Estimated by a model fitted to DFT

Pm-3m ZrRu(100) on Fm-3m BaO(100) by surrogate r2SCAN+rVV10 (remark: this method failed a lab check: work of separation) => work of interfacial separation 1.31 J m⁻²